Properties predicted by machine learning for possibly hypothetical materials:

Calculations on zinc blende-type silicon carbide (110) with a sodium (110) overlayer with ML-r2SCAN+rVV10 (remark: this method failed a lab check) yield an ideal work of separation of 1.3 J/m². With ML-DFT-r2SCAN, we obtain for B₂O₉Y₄ in P2₁/c (remark: without LO-TO splitting) a top zone-centre optical mode of 1275 1/cm. Calculations on Be₂Cs₂O₁₁Si₃Zn₂ in Imma (at a temperature of 300 K) with ML-DFT-r2SCAN yield an isotopically pure κ_ph of 2.4 W/m·K. Calculations on a-Hf₀.₆₁Zr₀.₂₁Al₀.₁₈O₀.₇₆₄N₀.₇₆₄ with ML-DFT-r2SCAN (remark: a learned potential made the glass) yield a static dielectric constant of 23. With ML-r2SCAN+rVV10 with HSE06 band edges, we obtain for an α-Ga (001)/rhombohedral Ba₂NF (101̄4) stack (remark: this method failed a lab check) a Schottky barrier Φ_n of 0.4 eV. With ML-r2SCAN+rVV10, we obtain for LaNa₃Te₆U₂ in C2/m an effective mass of holes of 3.2 mₑ. Calculations on the (101) surface of Sc5Bi3 in P42/mnm with ML-r2SCAN+rVV10 yield a work function φ of 3.5 eV. With ML-DFT-HSE06, we obtain for Ag2HfO3 in R3 a predicted band gap of 2.3 eV.